The room-temperature ML-estimated elastic constant c44 of NaYSe$_2$ comes to 25.0 GPa.